Surrogate-model predictions

[ML-r2SCAN+rVV10] orthorhombic ZrPtGe (001)/tetragonal Sr2ZnN2 (110) interface (remark: this method failed a lab check: work of separation): ideal work of separation (W_sep) = 1.7 J/m²
[ML-r2SCAN+rVV10] defect chalcopyrite ZnIn2Se4 (001)/tetragonal Ba3In2O6 (001) interface: ideal work of separation (W_sep) = 0.9 J/m²
[ML-r2SCAN+rVV10] face-centered cubic Ag (111)/trigonal Ge2Sb2Te5 (0001) interface (remark: this method failed a lab check: work of separation): ideal work of separation (W_sep) = 0.8 J/m²
[ML-r2SCAN+rVV10] fcc Pb (110)/cubic TiN (100) interface: ideal work of separation (W_sep) = 0.8 J/m²
[ML-r2SCAN+rVV10] Au (001) deposited on Ti-terminated 211 MAX-type Ti2GaC (0001) (remark: this method has passed no lab check, and failed one on pairs that react): separation work = 4.5 J/m²
[ML-r2SCAN+rVV10] B1 NaI (110)/tetragonal Cu2HgSiTe4 (103) interface: ideal work of separation (W_sep) = 0.3 J/m²
[ML-r2SCAN+rVV10] P6/mmm LaZn5(10-10) on Fm-3m SrO(100) (remark: this method failed a lab check: work of separation): ideal work of separation (W_sep) = 0.9 J/m²
[ML-r2SCAN+rVV10] tetragonal Zr3Te (110)/hexagonal NbB2 (10-11) interface: ideal work of separation (W_sep) = 4.1 J/m²
[ML-r2SCAN+rVV10] orthorhombic Ag3Sn (001)/hexagonal BaAgSb (10-12) interface (remark: this method failed a lab check: work of separation): ideal work of separation (W_sep) = 1.2 J/m²
[ML-r2SCAN+rVV10] hexagonal Hf5Ge3 (10-10)/cubic TiIr3 (110) interface: ideal work of separation (W_sep) = 5.6 J/m²
[ML-r2SCAN+rVV10] Fm-3m PbTe(100) on Cc Cu2SiSe3(010): ideal work of separation (W_sep) = 0.5 J/m²
[ML-r2SCAN+rVV10] orthorhombic Pd7Se4 (110)/α-Pt2Si (112) interface: ideal work of separation (W_sep) = 2.4 J/m²
[ML-r2SCAN+rVV10] Cr (110) deposited on Ti-terminated Mn5Si3-type Ti5Si3 (10−11) (remark: this method has passed no lab check, and failed one on pairs that react): separation work = 3.6 J/m²
[ML-r2SCAN+rVV10] rhombohedral LaAlO3 (0001)/orthorhombic GeF2 (101) interface: ideal work of separation (W_sep) = 1.3 J/m²
[ML-r2SCAN+rVV10] AgMg (110) deposited on zircon-type YVO4 (100) (remark: this method failed a lab check: a work of adhesion's change between two substrates): separation work = 0.7 J/m²
[ML-r2SCAN+rVV10] F-43m BeTe(100) on Fd-3m ZnGa2O4(110): ideal work of separation (W_sep) = 1.8 J/m²
[ML-r2SCAN+rVV10] TiSi2 (010) [Fddd]/cubic InP (111)B interface (remark: this method failed a lab check: work of separation): ideal work of separation (W_sep) = 1.8 J/m²
[ML-r2SCAN+rVV10] Ba (110) deposited on N-terminated ε-Fe2N-type Ta2N (0001) (remark: this method has passed no lab check, and failed one on pairs that react): separation work = 2.2 J/m²
[ML-r2SCAN+rVV10] orthorhombic Pd2B (101)/rhombohedral ZnTiO3 (0001) interface (remark: this method failed a lab check: work of separation): ideal work of separation (W_sep) = 1 J/m²
[ML-r2SCAN+rVV10] α-Al (111)/rhombohedral KLaO2 (10-14) interface (remark: this method failed a lab check: work of separation): ideal work of separation (W_sep) = 0.9 J/m²
[ML-r2SCAN+rVV10] R-3m PtTe(0001) on P63/mmc PtSb(10-11): ideal work of separation (W_sep) = 1.1 J/m²
[ML-r2SCAN+rVV10] P42/mnm MgF2(100) on Pnma Ca2Si(001): ideal work of separation (W_sep) = 0.8 J/m²
[ML-r2SCAN+rVV10] C2/m NbSb2(20-1) on Pm-3m TbZn(110): ideal work of separation (W_sep) = 2.2 J/m²
[ML-r2SCAN+rVV10] orthorhombic Y4C5 (010)/orthorhombic Ta5B6 (010) interface: ideal work of separation (W_sep) = 3.7 J/m²
[ML-r2SCAN+rVV10] Pnma MoGe2(001) on Cmm2 V2MoO8(010) (remark: this method failed a lab check: work of separation): ideal work of separation (W_sep) = 2.1 J/m²
[ML-r2SCAN+rVV10] P-3m1 Zr5Te6(11-20) on P6/mmm YSi2(11-20): ideal work of separation (W_sep) = 1.4 J/m²
[ML-r2SCAN+rVV10] β-Zr2N2S (0001)/SiC (111)B [F-43m] interface: ideal work of separation (W_sep) = 1.6 J/m²
[ML-r2SCAN+rVV10] fcc Au (100)/L12 VRh3 (100) interface: ideal work of separation (W_sep) = 3.9 J/m²
[ML-r2SCAN+rVV10] tetragonal Ir3Si (110)/orthorhombic Bi2GeO5 (100) interface (remark: this method failed a lab check: work of separation): ideal work of separation (W_sep) = 2.8 J/m²
[ML-r2SCAN+rVV10] C40 TaGe2 (0001)/tetragonal SrAu2O4 (110) interface (remark: this method failed a lab check: work of separation): ideal work of separation (W_sep) = 3.4 J/m²
[ML-r2SCAN+rVV10] hexagonal WC (10-10)/hexagonal Sr (10-11) interface: ideal work of separation (W_sep) = 2.5 J/m²
[ML-r2SCAN+rVV10] hexagonal Ti2GaC (0001)/cubic SiC2N4 (111) interface (remark: this method failed a lab check: work of separation): ideal work of separation (W_sep) = 2.6 J/m²